Within ML-r²SCAN, Nb₂GaSi₃ (Amm2, no. 38) is found to have a formation energy per atom of -0.46 eV atom⁻¹. A neutral Mo vacancy in ordered MoGe₀.₇₅Si₀.₂₅ (R3, no. 146) (molybdenum-rich environment) was studied in ML-r²SCAN, where its energy of formation equals 1.04 eV. Sc4Al19GePt2Rh4 (R-3m) was studied in ML-r²SCAN, where its bulk elastic modulus equals 125 GPa. Within ML-r²SCAN, glassy Si-La-Ti-O-N (cation ratio Si:La:Ti = 67:27:6, N/(N+O) = 0.33) (remark: a learned potential made the glass) is found to have a formation energy of -2.50 eV atom⁻¹. Within ML-r²SCAN, CaGa₂O₄ (Fd3̄m, no. 227) (at T = 300 K) is found to have a lattice thermal conductivity without isotope scattering of 5.8 W m-1 K-1. Within ML-r²SCAN, Si(111) covered by YCu₅, with segregated Ge is found to have an interface energy of 0.23 J m-2. Within ML-r²SCAN, the (26-1) surface of SnMoO4 (C2) is found to have a VBM depth below vacuum of 6.41 eV. TaV₃Zn₂NiO₂ (Imma, no. 74) was studied in ML-r²SCAN, where its bulk elastic modulus equals 170 GPa. Ba₂RuF₆ (P2₁, no. 4) was studied in ML-r²SCAN, where its static εr equals 9.4. ScYFe10 (Pmmm) was studied in ML-r²SCAN, where its unscreened plasma frequency equals 4.00 eV. K₂ZnPH (P2₁/m, no. 11) was studied in ML-r²SCAN, where its formation energy per atom equals -0.44 eV atom⁻¹. AlP/AlₓGa₁₋ₓAs (x = 0.0625), pseudomorphic on GaAs(001) was studied in ML-HSE06+SOC (remark: this method failed a lab check), where its Ec(Al₀.₀₆₂₅Ga₀.₉₃₇₅As) - Ec(AlP) equals 0.38 eV. Within ML-r2SCAN+rVV10 with HSE06 band edges, a Se vacancy in Ag₂BeSiTeSe₃ (Cm, no. 8) (in the growth environment that most promotes this defect) (remark: further charges may be stable) is found to have a defect formation energy E^f for a mid-gap Fermi level of 1.35 eV. Mg₃BiAs₂P (Pnma, no. 62) was studied in ML-r2SCAN+rVV10, where its bulk elastic modulus equals 49.4 GPa. Within ML-r2SCAN+rVV10, the Al(001)–Ta₃N₅(011) (pseudobrookite structure) interface (remark: this method failed a lab check) is found to have a reversible work per unit area to separate the interface into two free surfaces of 1.40 J m-2. Within ML-r2SCAN+rVV10, orthorhombic Ca₂Si(001) grown on tetragonal CuBSe₂(110) (remark: this method failed a lab check) is found to have a work per unit area to separate the interface into two free surfaces of 1.21 J m-2. Within ML-r²SCAN, Sc₆SnAs₃P₂ (C2/m, no. 12) is found to have a bulk elastic modulus of 88 GPa. Ca₄HoSnRhO₉ (R3̄c, no. 167) was studied in ML-HSE, where its ε∞ equals 3.92. an amorphous SiO₂/HfO₂ stack with an oxide layer whose cations are 75% tungsten and 25% barium was studied in ML-r²SCAN (remark: a learned potential made the glass; this method failed a lab check; the HfO2 is largely crystalline), where its threshold voltage shift ΔVth equals -0.631 V. Within ML-r2SCAN+rVV10 with HSE06 band edges, a RhTe₂ contact to 1L-SnS₂ (remark: this method failed a lab check) is found to have an n-type barrier height of 0.29 eV. La-site Zr in KLaTi₂O₆ (C2/c, no. 15) was studied in ML-r2SCAN with HSE06 band edges (remark: further charges may be stable), where its (0/1+) charge transition level above the VBM equals 4.53 eV. Within ML-r²SCAN, a dilute Mn solute in Nb (Im-3m) is found to have a dissolution energy from the elemental solute of 0.19 eV. Within ML-r²SCAN, the (11-20) surface of Mg2Cd2SeS3 (R3m) is found to have a VBM depth below vacuum of 6.14 eV. Within ML-r²SCAN, CaCu₅Ga (C2/m, no. 12) is found to have a predicted energy gap of 0.00 eV.